Output of a DFT surrogate for known or invented materials.

Sc2Fe2Sn2Se3S3O4 [P-1, triclinic]
functional: ML-DFT (r2SCAN)
direction-averaged coefficient of linear thermal expansion (CLTE) at 300 K: 10 ×10⁻⁶ K⁻¹

CuZn2GaTe4 [I-42m], K on Zn's site
functional: an ML model of the study of a defect (r²SCAN, against HSE06's band edges)
remark: further charges may be stable
defect formation energy at mid-gap under the most favorable growth conditions: 1.7 eV

Sr7H12I2 [P-6, hexagonal]
functional: ML-DFT (r2SCAN)
heat of formation: -0.9 eV/atom

amorphous SiO2/HfO2 with an oxide layer of 50% Gd and 50% Ba
functional: ML-DFT (r2SCAN)
remark: a learned potential made the glass; this method failed a lab check; the HfO2 is largely crystalline
ΔVt: -0.97 V

amorphous SiO2/HfO2 with an oxide layer of 75% Ra and 25% Al
functional: ML-DFT (r2SCAN)
remark: a learned potential made the glass; this method failed a lab check; the HfO2 is largely crystalline
ΔVt: -0.88 V

Sr4Nb2VFe2O14 [P-4m2, tetragonal]
functional: ML-hybrid DFT (HSE06)
predicted bandgap energy: 1.9 eV

interface of Ge0.28125Si0.71875 with Ge0.09375Si0.90625, pseudomorphic on GaP(001)
functional: ML-HSE06 + spin-orbit coupling
remark: this method failed a lab check
conduction-band offset (Si0.90625Ge0.09375 minus Si0.71875Ge0.28125): -0.1 eV

thallium scandium molybdenum sulfide (TlScMoS4) [I-4, tetragonal], (100) slab
functional: ML-r²SCAN+rVV10
ionisation energy: 5.5 eV

Sc3PS2 [Immm, orthorhombic]
functional: ML-DFT (r2SCAN)
modulus of elasticity in shear: 68 GPa

sodium copper uranium sulfide (NaCuUS3) [Pca21, orthorhombic]
functional: ML-r²SCAN+rVV10
effective mass of electrons: 5 mₑ

AcTiO3Cl [C2/m]
functional: ML-DFT (r2SCAN)
remark: without LO-TO splitting
highest optical phonon frequency at Γ: 758 cm⁻¹

cesium selenide (Cs2Se) [P42/mnm, tetragonal], (100) slab
functional: an ML model of the study of adsorption in HSE06 (starting from r²SCAN's structures)
HSE06 ΔE_ads(C): 4.8 eV